Estimates from a network trained on simulations for known or invented materials (not calculations).

We ran ML-r²SCAN+rVV10 with HSE06 band edges on the Pmc2_1 ScAlN2(010) [wurtzite (10-10)]/R-3m MgB9N(10-11) heterojunction and found that its valence offset (film less substrate) is -1.22 eV.
We ran ML-r²SCAN+rVV10 on Ag2ZnSnO3Se (space group Cm) (remark: without LO-TO splitting) and found that its highest zone-center phonon is 616 cm⁻¹.
When Be3Al2GeSe4 (space group C2) is calculated with ML-r²SCAN+rVV10, the estimated band gap is 1.90 eV.
We ran ML-r²SCAN+U on CaV(AsO4)2 (space group C2/m) and found that its shear modulus is 48.4 GPa.
We ran ML-r2SCAN on Zr2CrCo3 (space group R-3m) and found that its formation energy is -0.12 eV per atom.
We ran ML-r²SCAN+rVV10 on chromium niobium selenide (Cr2NbSe6) (space group C2/m) and found that its shear modulus is 18.2 GPa.
We ran ML-r2SCAN on Ru alloyed with In (T = 600 K) and found that its free energy of segregation to grain boundaries is -0.74 eV.
We ran ML-r²SCAN with HSE06 band edges on interstitial Cs (Cs_i) in CsRb2Ga9 intermetallic (space group I-4m2) (remark: further charges may be stable) and found that its transition level above valence band (+1/0) is 0.59 eV.
We ran ML-r2SCAN on ScTi2In4 intermetallic (space group I4/mmm) and found that its bulk modulus is 85 GPa.
We ran ML-r2SCAN on Y2ZnRh4Ga3 intermetallic (space group P-4m2) and found that its estimated band gap is 0.00 eV.
When a neutral B vacancy in Ho2OsB6 (space group Pbam) (B-rich) is calculated with ML-r2SCAN, the formation energy is 2.49 eV.
When titanium gold oxide (Ti3AuO) (space group Cmcm) is calculated with ML-r2SCAN, the plasma frequency is 2.77 eV.